Rough figures, taken from calculations and perturbed at random

approximate DFT-HSE06 gives C on Al's site next to C on O's site in α-Al2O3 (space group R-3c) (remark: the host may rearrange around C_Al–C_O(+7); C_Al–C_O(+7) may not be converged; C_O(+6) may not be converged; a level of C_Al–C_O may be missing) a binding energy (positive if they attract) (Fermi level at the valence band's top) of -0.08 eV.
approximate DFT-HSE06 predicts that the S–H complex (S_N–H_i) in BN (space group F-43m, cubic) has a binding energy (positive if they attract) (between neutral defects) of 3.55 eV.
approximate DFT-HSE06 gives the Al–F complex (Al_Ti–F_O) in rutile TiO2 (remark: sensitive to the host's soft mode) a binding energy (positive if they attract) (Al_Ti(-1) + F_O(0) → Al_Ti–F_O(-1)) of 0.27 eV.
approximate DFT-HSE06 gives the Be–Ge complex (Be_C–Ge_C) in C (space group Fd-3m, cubic) a binding energy (positive if they attract) (Fermi level at mid-gap) of 1.62 eV.